## Ba4Ta2O9 (0001) covered by AgGaS2 (101)
ML-r2SCAN+rVV10 with HSE06 band edges results
valence band offset Ev(AgGaS2) − Ev(Ba4Ta2O9): 0.50 eV

## P-4m2 Ga2AsP(100) [zincblende (110)] on P21/c La2SiO5(010)
ML-r2SCAN+rVV10 with HSE06 band edges results
valence band offset Ev(Ga2AsP) − Ev(La2SiO5): 3.14 eV

## RbF (100) covered by CdTe (110)
ML-r2SCAN+rVV10 with HSE06 band edges results
valence band offset Ev(CdTe) − Ev(RbF): 3.42 eV

## AgScSe2 (10-12) covered by Ca2ZnN2 (001)
ML-r2SCAN+rVV10 with HSE06 band edges results
valence band offset Ev(Ca2ZnN2) − Ev(AgScSe2): 0.15 eV

## ScAlO3 (001) covered by HfSe3 (001)
ML-r2SCAN+rVV10 with HSE06 band edges results
valence band offset Ev(HfSe3) − Ev(ScAlO3): 1.46 eV

## Fm-3m CaS(100) on F-43m TmNiSb(100)
ML-r2SCAN+rVV10 with HSE06 band edges results
remark: 4f levels left out
valence band offset Ev(CaS) − Ev(TmNiSb): -2.85 eV

## TlCl (110) covered by RbBr (100)
ML-r2SCAN+rVV10 with HSE06 band edges results
valence band offset Ev(RbBr) − Ev(TlCl): -0.95 eV

## tetragonal BaTiO3 (100) covered by BaBr2 (001), fit 2
ML-r2SCAN+rVV10 with HSE06 band edges results
valence band offset Ev(BaBr2) − Ev(BaTiO3): 0.83 eV

## Ge (100) covered by KZnF3 (100), fit 2
ML-r2SCAN+rVV10 with HSE06 band edges results
valence band offset Ev(KZnF3) − Ev(Ge): -4.20 eV

## Rh2O3 (001) covered by CaMg2Bi2 (0001)
ML-r2SCAN+rVV10 with HSE06 band edges results
valence band offset Ev(CaMg2Bi2) − Ev(Rh2O3): 1.66 eV

## GaAs (100) covered by GaAs (110), fit 2
ML-r2SCAN+rVV10 with HSE06 band edges results
valence band offset Ev(film) − Ev(substrate): -0.02 eV

## La2Si2O7 (011) covered by HfSe2 (0001)
ML-r2SCAN+rVV10 with HSE06 band edges results
valence band offset Ev(HfSe2) − Ev(La2Si2O7): 0.17 eV

## P-3m1 Hf2N2S(0001) on R-3m Ba3As2O8(0001)
ML-r2SCAN+rVV10 with HSE06 band edges results
valence band offset Ev(Hf2N2S) − Ev(Ba3As2O8): 2.50 eV

## RbTbSe2 (10-14) covered by cubic GeTe (100)
ML-r2SCAN+rVV10 with HSE06 band edges results
remark: 4f levels left out
valence band offset Ev(GeTe) − Ev(RbTbSe2): 1.50 eV

## InGaAs2 (100) [zincblende (110)] covered by Y2S3 (10-1)
ML-r2SCAN+rVV10 with HSE06 band edges results
valence band offset Ev(Y2S3) − Ev(InGaAs2): -1.28 eV

## YOF (0001) covered by PbZrO3 (001)
ML-r2SCAN+rVV10 with HSE06 band edges results
valence band offset Ev(PbZrO3) − Ev(YOF): 1.32 eV

## YScO3 (100) covered by LuVO4 (100)
ML-r2SCAN+rVV10 with HSE06 band edges results
valence band offset Ev(LuVO4) − Ev(YScO3): -0.84 eV

## P42/mnm Bi2MgO6(110) on Pca21 ZrO2(110)
ML-r2SCAN+rVV10 with HSE06 band edges results
valence band offset Ev(Bi2MgO6) − Ev(ZrO2): -0.44 eV

## KLaO2 (0001) covered by Zn2SnO4 (101) [spinel (111)]
ML-r2SCAN+rVV10 with HSE06 band edges results
valence band offset Ev(Zn2SnO4) − Ev(KLaO2): -0.14 eV

## As2Te3 (001) covered by NaHF2 (11-20)
ML-r2SCAN+rVV10 with HSE06 band edges results
valence band offset Ev(NaHF2) − Ev(As2Te3): -5.06 eV

## R-3m B6P(01-12) on F-43m GaP(110)
ML-r2SCAN+rVV10 with HSE06 band edges results
valence band offset Ev(B6P) − Ev(GaP): -0.88 eV

## GaAs (100) covered by SrCN2 (01-12), fit 2
ML-r2SCAN+rVV10 with HSE06 band edges results
valence band offset Ev(SrCN2) − Ev(GaAs): -2.24 eV

## F-43m CdS(110) on Fm-3m LaP(100)
ML-r2SCAN+rVV10 with HSE06 band edges results
valence band offset Ev(CdS) − Ev(LaP): -1.38 eV

## Cs2HgO2 (001) covered by NaCl (100)
ML-r2SCAN+rVV10 with HSE06 band edges results
valence band offset Ev(NaCl) − Ev(Cs2HgO2): -2.59 eV

## KPrTe2 (0001) covered by CaMg2Sb2 (0001)
ML-r2SCAN+rVV10 with HSE06 band edges results
remark: 4f levels left out
valence band offset Ev(CaMg2Sb2) − Ev(KPrTe2): 0.25 eV

## CsCuO (110) covered by KNiF3 (100)
ML-r2SCAN+rVV10 with HSE06 band edges results
valence band offset Ev(KNiF3) − Ev(CsCuO): -3.76 eV

## SnO2 (110) covered by InGaAs2 (100) [zincblende (110)]
ML-r2SCAN+rVV10 with HSE06 band edges results
valence band offset Ev(InGaAs2) − Ev(SnO2): 2.92 eV

## tetragonal HfO2 (001) covered by CaSO4 (001)
ML-r2SCAN+rVV10 with HSE06 band edges results
valence band offset Ev(CaSO4) − Ev(HfO2): 0.02 eV

## Ba2TiSi2O8 (100) covered by Rb2Te (111)
ML-r2SCAN+rVV10 with HSE06 band edges results
valence band offset Ev(Rb2Te) − Ev(Ba2TiSi2O8): 3.40 eV

## AgGaSe2 (101) covered by LaOF (100)
ML-r2SCAN+rVV10 with HSE06 band edges results
valence band offset Ev(LaOF) − Ev(AgGaSe2): -1.68 eV

## cubic GeTe (110) covered by LaNbO4 (110)
ML-r2SCAN+rVV10 with HSE06 band edges results
valence band offset Ev(LaNbO4) − Ev(GeTe): -2.76 eV

## Sb2Se3 (100) covered by HfSiO4 (110)
ML-r2SCAN+rVV10 with HSE06 band edges results
valence band offset Ev(HfSiO4) − Ev(Sb2Se3): -3.52 eV